# Surrogate-model predictions for real and hypothetical materials

Task: estimate the ML-r2SCAN+rVV10 result for Cs8SiGe3I16Br8 (space group #1).
Answer: cell volume per atom 42 Å³ per atom

Task: estimate the ML-r2SCAN+rVV10 result for Cr(110) on Si3N4(10−10) (α-silicon nitride structure).
Answer: equilibrium interfacial distance d_0 1.8 Å

Task: estimate the ML-DFT (r2SCAN) result for HfAl2ZnGeO8 (space group #146).
Answer: m_e*[001] 0.4 mₑ

Q: What does ML-DFT (r2SCAN) give for LiSiLaO4 (space group #82) (at T = 300 K)?
A: The median τ of heat-carrying phonons is 8 ps.

Q: What does ML-DFT (r2SCAN) give for CrPSb (space group #216)?
A: The real permittivity ε′ at 633 nm is 6.

Q: What does ML-DFT (r2SCAN) give for ScGa2AlS6 (space group #15)?
A: The magnetization M is 0.00 Bohr magnetons per atom.

Task: estimate the ML-r2SCAN+rVV10 result for Ag2PSe3 (space group #12).
Answer: formation energy with SOC -0.1 eV per atom

Task: estimate the ML-DFT (r2SCAN) result for HfCSn11 (space group C2/m).
Answer: interband part of Im ε(ω) at a photon energy of 2 eV 32

Task: estimate the ML-r2SCAN+U result for the (001) facet of BeNiO2 (space group #12).
Answer: occupied surface-state energy referenced to the valence band top 0.27 eV

Q: What does ML-DFT (r2SCAN) give for Ti6Mo (space group R-3)?
A: The lowest-energy plasmon is 10 eV.

Task: estimate the ML-r2SCAN+rVV10 result for SbBi2 (space group P2/m).
Answer: cell volume per atom 34 Å³ per atom

Task: estimate the ML-DFT (r2SCAN) result for Ni4Pt4Cu (space group I4/mmm).
Answer: real permittivity ε′ at 633 nm -16

Task: estimate the ML-DFT (r2SCAN) result for Ca2AgAl2 (space group #12).
Answer: interband part of Im ε(ω) at a photon energy of 1 eV 33

Q: What does ML-DFT (r2SCAN) give for Sr2Al14Zn3Co7O33 (space group P2221)?
A: The phonon free energy at 50 K is 78 meV/atom.

Task: estimate the ML-DFT (r2SCAN) result for NaScCr2O8 (space group I-4m2).
Answer: m_e*[001] 1.2 mₑ

Task: estimate the ML-DFT (r2SCAN) result for Sr2Pt4Ga3Sn (space group #115).
Answer: absorption cross section per unit volume of a small sphere in water from 400 to 700 nm 28 μm²/μm³